Surrogate-model predictions

surrogate HSE06 run on HfZrO4 (Pc), Be on Zr's site next to Na on Hf's site, an ordered alloy finished: energy lowering upon pairing, Be_Zr(+1) + Na_Hf(0) → Be_Zr–Na_Hf(+1) = 1.8 eV
ML-estimated HSE06 run on bixbyite Sc2O3, C_O-Zn_Sc pair finished: binding energy (positive if they attract) (C_O(+2) + Zn_Sc(-1) → C_O–Zn_Sc(+1)) = 2.28 eV